Learned estimates of DFT results

When the InAlAs₂(001)/Nb₃Te interface is calculated with ML-r²SCAN with HSE06 band edges (remark: this method failed a lab check), the electron barrier is 0.55 eV.
We ran ML-r²SCAN with HSE06 band edges on the β-Ga₂O₃(001)/TiCr₂ interface (remark: this method failed a lab check) and found that its electron barrier is 0.07 eV.
We ran ML-r²SCAN with HSE06 band edges on the Si(001)/VNi₂ interface (remark: this method failed a lab check) and found that its electron barrier is 0.55 eV.
We ran ML-r²SCAN with HSE06 band edges on the AlN(0001)/TaB interface (remark: this method failed a lab check) and found that its electron barrier is 2.75 eV.
When HfPd3 on InGaP2(001) is calculated with ML-r²SCAN with HSE06 band edges (remark: this method failed a lab check), the electron barrier is 0.85 eV.
We ran ML-r²SCAN with HSE06 band edges on the Ge(110)/NiSi₂ interface (remark: this method failed a lab check) and found that its electron barrier is 0.54 eV.
When the diamond(111)/NiAs interface is calculated with ML-r²SCAN with HSE06 band edges (remark: this method failed a lab check), the electron barrier is 4.16 eV.
We ran ML-r²SCAN with HSE06 band edges on the InP(001)/Nb₄N₅ interface (remark: this method failed a lab check) and found that its electron barrier is 0.41 eV.
When the AlN(0001)/ScSi interface is calculated with ML-r²SCAN with HSE06 band edges (remark: this method failed a lab check), the electron barrier is 2.15 eV.
We ran ML-r²SCAN with HSE06 band edges on the 3C-SiC(110)/V₃Pt interface (remark: this method failed a lab check) and found that its electron barrier is 0.42 eV.
When the Si(111)/HfRh interface is calculated with ML-r²SCAN with HSE06 band edges (remark: this method failed a lab check), the electron barrier is 0.46 eV.
We ran ML-r²SCAN with HSE06 band edges on Ni2In on InGaP2(001) (remark: this method failed a lab check) and found that its electron barrier is 0.87 eV.
When the O-terminated diamond(111)/ScPt interface is calculated with ML-r²SCAN with HSE06 band edges (remark: this method failed a lab check), the electron barrier is 4.16 eV.
When ScNi2Ga on Si(110) is calculated with ML-r²SCAN with HSE06 band edges (remark: this method failed a lab check), the electron barrier is 0.34 eV.
When the diamond(001)/ErPt₂ interface is calculated with ML-r²SCAN with HSE06 band edges (remark: this method failed a lab check; 4f levels left out), the electron barrier is 4.28 eV.
We ran ML-r²SCAN with HSE06 band edges on the SiGe(001)/TiCr₂ interface (remark: this method failed a lab check) and found that its electron barrier is 0.58 eV.
When the AlP(001)/TiPt₈ interface is calculated with ML-r²SCAN with HSE06 band edges (remark: this method failed a lab check), the electron barrier is 0.80 eV.
We ran ML-r²SCAN with HSE06 band edges on the 4H-SiC(0001)/LuB₂ interface (remark: this method failed a lab check) and found that its electron barrier is 1.31 eV.
We ran ML-r²SCAN with HSE06 band edges on VRh3 on GaN(000-1) (remark: this method failed a lab check) and found that its electron barrier is 1.05 eV.
We ran ML-r²SCAN with HSE06 band edges on the CdZnTe₂(001)/Ni₄B₃ interface (remark: this method failed a lab check) and found that its electron barrier is 0.72 eV.
We ran ML-r²SCAN with HSE06 band edges on the GaN(0001)/ZrNi₃ interface (remark: this method failed a lab check) and found that its electron barrier is 1.19 eV.
We ran ML-r²SCAN with HSE06 band edges on the Ge(001)/ZrPd₃ interface (remark: this method failed a lab check) and found that its electron barrier is 0.56 eV.
When Mo2N on GaN(0001) is calculated with ML-r²SCAN with HSE06 band edges (remark: this method failed a lab check), the electron barrier is 1.02 eV.
We ran ML-r²SCAN with HSE06 band edges on the ZnO(0001̄)/MoB interface (remark: this method failed a lab check) and found that its electron barrier is -0.18 eV.
We ran ML-r²SCAN with HSE06 band edges on the CdSe(101̄0)/Ti₃Cu₄ interface (remark: this method failed a lab check) and found that its electron barrier is -0.21 eV.
When the diamond(111)/V₃Pt interface is calculated with ML-r²SCAN with HSE06 band edges (remark: this method failed a lab check), the electron barrier is 3.82 eV.
We ran ML-r²SCAN with HSE06 band edges on TaRu on Si(111) (remark: this method failed a lab check) and found that its electron barrier is 0.55 eV.
When V3Pd on AlGaAs2(110) is calculated with ML-r²SCAN with HSE06 band edges (remark: this method failed a lab check), the electron barrier is 0.78 eV.
When the AlN(101̄0)/Rh₂Si interface is calculated with ML-r²SCAN with HSE06 band edges (remark: this method failed a lab check), the electron barrier is 2.81 eV.
When the GaN(101̄0)/Ir₂Si interface is calculated with ML-r²SCAN with HSE06 band edges (remark: this method failed a lab check), the electron barrier is 0.94 eV.
We ran ML-r²SCAN with HSE06 band edges on the GaP(001)/MoIr interface (remark: this method failed a lab check) and found that its electron barrier is 1.14 eV.
When the Ge(001)/Ru₂Si interface is calculated with ML-r²SCAN with HSE06 band edges (remark: this method failed a lab check), the electron barrier is 0.62 eV.